Learned estimates of DFT results for materials that may not exist (not calculations)

crystal, functional, remark, electron barrier from the first layer into the second [eV]
"Pb₀.₅Sr₀.₅HfO₃–Y₀.₅Bi₀.₅Sc₀.₂₅Lu₀.₇₅O₃ heterointerface, strained to PbHf₀.₂₅Sn₀.₇₅O₃ (001)", an ML model of a dielectric-dependent hybrid with spin–orbit coupling, this method failed a lab check, 0.0
"β-AlGaO₃–β-Ga₂O₃ heterointerface, strained to β-Al₀.₅Ga₁.₅O₃ (010)", an ML model of a dielectric-dependent hybrid with spin–orbit coupling, this method failed a lab check, -1.1
LaGa0.75Sc0.25O3/KTaO3 on SrTiO3(001), an ML model of a dielectric-dependent hybrid with spin–orbit coupling, this method failed a lab check, -2.9
"YAlO₃–Ag₀.₅K₀.₅TaO₃ heterointerface, strained to PbSn₀.₇₅Ti₀.₂₅O₃ (001)", an ML model of a dielectric-dependent hybrid with spin–orbit coupling, this method failed a lab check, -2.7
"Ba₀.₅Pb₀.₅Hf₀.₅Ti₀.₅O₃–YInO₃ heterointerface, strained to Sr₀.₅Pb₀.₅Zr₀.₂₅Hf₀.₇₅O₃ (001)", an ML model of a dielectric-dependent hybrid with spin–orbit coupling, this method failed a lab check, 0.7
"β-Ga₂O₃–β-In₀.₅Al₀.₅GaO₃ heterointerface, strained to β-AlGaO₃ (2̄01)", an ML model of a dielectric-dependent hybrid with spin–orbit coupling, this method failed a lab check, 0.0
NaTaO3/LaScO3 on CaTiO3(001), an ML model of a dielectric-dependent hybrid with spin–orbit coupling, this method failed a lab check, 2.2
β-Al0.25In0.25Ga1.5O3/β-Al0.75Ga1.25O3 on β-Al0.25Ga1.75O3(010), an ML model of a dielectric-dependent hybrid with spin–orbit coupling, this method failed a lab check, 0.8
SrSn0.25Ti0.75O3/SrTiO3 on SrTi0.5Ge0.5O3(001), an ML model of a dielectric-dependent hybrid with spin–orbit coupling, this method failed a lab check, 0.0
"β-AlGa₀.₇₅In₀.₂₅O₃–β-Al₁.₂₅In₀.₅Ga₀.₂₅O₃ heterointerface, strained to β-Al₀.₅Ga₁.₅O₃ (001)", an ML model of a dielectric-dependent hybrid with spin–orbit coupling, this method failed a lab check, -0.1
"Ca₀.₅Ba₀.₅GeO₃–PbTiO₃ heterointerface, strained to K₀.₅Ag₀.₅SbO₃ (001)", an ML model of a dielectric-dependent hybrid with spin–orbit coupling, this method failed a lab check, 1.5
"β-Al₁.₂₅In₀.₂₅Ga₀.₅O₃–β-Al₁.₅In₀.₂₅Ga₀.₂₅O₃ heterointerface, strained to β-AlIn₀.₅Ga₀.₅O₃ (010)", an ML model of a dielectric-dependent hybrid with spin–orbit coupling, this method failed a lab check, 0.2
"Pb₀.₅Ba₀.₅SnO₃–SrSnO₃ heterointerface, strained to NdScO₃ (001)", an ML model of a dielectric-dependent hybrid with spin–orbit coupling, this method failed a lab check, 0.5
KNbO3/SrHf0.25Ti0.75O3 on SrSn0.75Ti0.25O3(001), an ML model of a dielectric-dependent hybrid with spin–orbit coupling, this method failed a lab check, 0.7
"β-Ga₁.₇₅In₀.₂₅O₃–β-Ga₁.₂₅Al₀.₇₅O₃ heterointerface, strained to β-AlGaO₃ (001)", an ML model of a dielectric-dependent hybrid with spin–orbit coupling, this method failed a lab check, 0.9
"β-AlGa₀.₇₅In₀.₂₅O₃–β-Ga₀.₅Al₁.₅O₃ heterointerface, strained to β-Al₀.₇₅Ga₁.₂₅O₃ (010)", an ML model of a dielectric-dependent hybrid with spin–orbit coupling, this method failed a lab check, 0.9
β-Al1.5In0.25Ga0.25O3/β-Al1.25In0.5Ga0.25O3 on β-Al0.5Ga1.5O3(001), an ML model of a dielectric-dependent hybrid with spin–orbit coupling, this method failed a lab check, -0.5
"NaSbO₃–Pb₀.₅Ba₀.₅TiO₃ heterointerface, strained to SrZrO₃ (001)", an ML model of a dielectric-dependent hybrid with spin–orbit coupling, this method failed a lab check, 1.2
La0.5Bi0.5Al0.25Sc0.75O3/BiScO3 on Sr0.5Pb0.5TiO3(001), an ML model of a dielectric-dependent hybrid with spin–orbit coupling, this method failed a lab check, 0.0
β-AlGaO3/β-AlIn0.5Ga0.5O3 on β-Al1.25Ga0.75O3(001), an ML model of a dielectric-dependent hybrid with spin–orbit coupling, this method failed a lab check, -1.0
"Ag₀.₅K₀.₅TaO₃–Sr₀.₅Ba₀.₅TiO₃ heterointerface, strained to LaAlO₃ (001)", an ML model of a dielectric-dependent hybrid with spin–orbit coupling, this method failed a lab check, -0.1
"β-In₀.₅Al₁.₅O₃–β-Ga₂O₃ heterointerface, strained to β-Al₀.₅Ga₁.₅O₃ (2̄01)", an ML model of a dielectric-dependent hybrid with spin–orbit coupling, this method failed a lab check, -1.0
"Ca₀.₅Sr₀.₅SnO₃–KNbO₃ heterointerface, strained to BaTiO₃ (001)", an ML model of a dielectric-dependent hybrid with spin–orbit coupling, this method failed a lab check, -1.1
"β-Al₁.₂₅In₀.₂₅Ga₀.₅O₃–β-Ga₀.₅Al₁.₅O₃ heterointerface, strained to β-Al₀.₅Ga₁.₅O₃ (2̄01)", an ML model of a dielectric-dependent hybrid with spin–orbit coupling, this method failed a lab check, 0.5
"PbSnO₃–BaGe₀.₅Sn₀.₅O₃ heterointerface, strained to LaSc₀.₅In₀.₅O₃ (001)", an ML model of a dielectric-dependent hybrid with spin–orbit coupling, this method failed a lab check, -1.8
β-Al0.5Ga1.5O3/β-Al1.25In0.5Ga0.25O3 on β-Al0.25In0.25Ga1.5O3(−201), an ML model of a dielectric-dependent hybrid with spin–orbit coupling, this method failed a lab check, 0.4
"SrSn₀.₅Zr₀.₅O₃–BiInO₃ heterointerface, strained to La₀.₅Bi₀.₅Al₀.₇₅Sc₀.₂₅O₃ (001)", an ML model of a dielectric-dependent hybrid with spin–orbit coupling, this method failed a lab check, -1.8
"LaY₀.₇₅Al₀.₂₅O₃–YIn₀.₅Sc₀.₅O₃ heterointerface, strained to LaAl₀.₇₅Ga₀.₂₅O₃ (001)", an ML model of a dielectric-dependent hybrid with spin–orbit coupling, this method failed a lab check, -0.1
"SrSn₀.₅Hf₀.₅O₃–SrZrO₃ heterointerface, strained to SrTiO₃ (001)", an ML model of a dielectric-dependent hybrid with spin–orbit coupling, this method failed a lab check, -0.9
"BiLu₀.₂₅In₀.₇₅O₃–KTaO₃ heterointerface, strained to BaHf₀.₇₅Ti₀.₂₅O₃ (001)", an ML model of a dielectric-dependent hybrid with spin–orbit coupling, this method failed a lab check, -0.7
"SrTi₀.₅Sn₀.₅O₃–LaInO₃ heterointerface, strained to PbTiO₃ (001)", an ML model of a dielectric-dependent hybrid with spin–orbit coupling, this method failed a lab check, 0.2
β-Al1.25Ga0.75O3/β-Ga2O3 on β-Al0.75Ga1.25O3(−201), an ML model of a dielectric-dependent hybrid with spin–orbit coupling, this method failed a lab check, -1.1